# Output of a DFT surrogate for known or invented materials (not simulated directly)

* Cu2MoO2(PO4)2 in C2/m: ML-r2SCAN shifted to the HSE06 gap birefringence at long wavelengths 0.134